Machine-learning estimates, not calculations

ML-predicted r²SCAN+rVV10 gives cubic LaSn3(111) covered by tetragonal MoSi2(110) a work of separation (WoS) of 1.96 J/m².

ML-predicted r²SCAN+rVV10 predicts that tetragonal TaO2(101) covered by orthorhombic Ag3Sn(021) has a work of separation (WoS) of 1.54 J/m².